Surrogate-model predictions

{"compound": "Pbam Ru5Si3(010) on P21212 Pd7Se4(110)", "method": "estimated r²SCAN+rVV10", "work of separation [J/m²]": 3.3}
{"compound": "Sc(0001) on top of zircon-structured YVO₄(110)", "method": "estimated r²SCAN+rVV10", "remark": "this method failed a lab check: a work of adhesion's change between two substrates", "work of separation [J/m²]": 2.49}
{"compound": "Nb₃Ge(100)/NdTe(100) interface", "method": "estimated r²SCAN+rVV10", "work of separation [J/m²]": 1.87}
{"compound": "P63/mmc Er(10-11) on P63/mmc K3Bi(10-10)", "method": "estimated r²SCAN+rVV10", "remark": "this method failed a lab check: work of separation", "work of separation [J/m²]": 0.79}
{"compound": "SnSe(010) [Cmcm]/Ba₅Nb₄O₁₅(0001) interface", "method": "estimated r²SCAN+rVV10", "work of separation [J/m²]": 0.44}
{"compound": "NiMnSb(111)/CoPt(001) interface", "method": "estimated r²SCAN+rVV10", "work of separation [J/m²]": 4.07}
{"compound": "CuAu(110)/Pb(100) interface", "method": "estimated r²SCAN+rVV10", "work of separation [J/m²]": 1.7}
{"compound": "Rh₂P(111)/RbLuO₂(101̄4) interface", "method": "estimated r²SCAN+rVV10", "remark": "this method failed a lab check: work of separation", "work of separation [J/m²]": 0.88}